Estimated by a model fitted to DFT

We ran ML-HSE on a complex of an interstitial beryllium atom and an interstitial vanadium atom in hexagonal gallium nitride (remark: shallow levels aren't counted) and found that its transition level below conduction band (+1/0) is 0.12 eV. We ran ML-estimated HSE06 on substitutional S on the O sublattice next to a F atom at an interstitial site in α-quartz SiO2 (remark: shallow levels aren't counted) and found that its energy of the +3/+2 transition below the conduction band bottom is 7.66 eV.